Rough figures, taken from calculations and perturbed at random

approximate HSE06 predicts that a nearest-neighbor pair of substitutional Sr on the Hf sublattice and Si on the Hf site in monoclinic HfO2 [P21/c] (remark: the host may rearrange around Si_Hf–Sr_Hf(0)) has a transition level above valence band (0/-2) of 1.47 eV.